{"formula": "sodium mercury sulfide Na₂HgS₂", "sg": "Pbca", "xc": "ML-r2SCAN+rVV10", "cohesive energy with spin-orbit coupling [eV/atom]": 2.69}
{"formula": "Hf₂MgNiCu₂Pd₃", "sg": "P4/mmm", "xc": "ML-DFT-r2SCAN", "cohesive energy with spin-orbit coupling [eV/atom]": 4.78}